Approximate values from a learned model for possibly hypothetical materials (not first-principles results)

With ML-hybrid DFT (HSE06), we obtain for melt-quenched amorphous Ga7Si10Se83 (remark: a learned potential made the glass) an estimated band gap excluding tail states of 2.2 eV.
Calculations on melt-quenched amorphous Ge0.51Ta0.3Sr0.19O1.149N0.541 with ML-DFT (r2SCAN) (remark: a learned potential made the glass) yield an estimated energy gap including band tails of 2.8 eV.
Calculations on melt-quenched amorphous 32.9Al2O3·60.1SiO2·7Y2O3 with ML-DFT (r2SCAN) (remark: a learned potential made the glass) yield an estimated energy gap including band tails of 4.5 eV.
With ML-hybrid DFT (HSE06), we obtain for melt-quenched amorphous 47.2La2O3·40SiO2·12.8Al2O3 (remark: a learned potential made the glass) an estimated energy gap including band tails of 5.4 eV.
Calculations on melt-quenched amorphous Si0.84Al0.16O1.303N0.411 with ML-DFT (r2SCAN) (remark: a learned potential made the glass) yield an estimated energy gap including band tails of 4.0 eV.
With ML-DFT (r2SCAN), we obtain for amorphous Mg55Si29Ta16 oxide (remark: a learned potential made the glass) an estimated energy gap including band tails of 4.1 eV.
Calculations on melt-quenched amorphous Si0.54La0.36Sr0.1O1.251N0.313 with ML-hybrid DFT (HSE06) (remark: a learned potential made the glass) yield an estimated energy gap including band tails of 4.5 eV.
Calculations on melt-quenched amorphous Si0.51Sc0.4P0.09O1.411N0.289 with ML-hybrid DFT (HSE06) (remark: a learned potential made the glass) yield an estimated energy gap including band tails of 4.6 eV.
With ML-hybrid DFT (HSE06), we obtain for amorphous Ta53La27Se20 oxynitride with 22% N (remark: a learned potential made the glass) an estimated energy gap including band tails of 3.6 eV.
Calculations on amorphous Al61Mg24Si9Ta6 oxide with ML-hybrid DFT (HSE06) (remark: a learned potential made the glass) yield an estimated energy gap including band tails of 5.2 eV.
With ML-hybrid DFT (HSE06), we obtain for melt-quenched amorphous Ge24Sb15Se61 (remark: a learned potential made the glass) an estimated band gap excluding tail states of 2.1 eV.
Calculations on amorphous Si37Sr28Ti25Ta10 oxide with ML-hybrid DFT (HSE06) (remark: a learned potential made the glass) yield an estimated energy gap including band tails of 4.6 eV.